Machine-learning estimates, not calculations

* I4/mmm Hf3Te2(001) on P63/m PrBr3(10-11): ML-r²SCAN+rVV10 (remark: this method failed a lab check: work of separation) work of interfacial separation 0.2 J/m^2
* R32 Ni3Se2(10-11) on F-43m InP(110): ML-r²SCAN+rVV10 (remark: this method failed a lab check: work of separation) work of interfacial separation 0.85 J/m^2